ScAsSe3 (C2), at 300 K; ML-r²SCAN+rVV10; four-phonon percentage of the total scattering rate of heat-carrying phonons: 6.7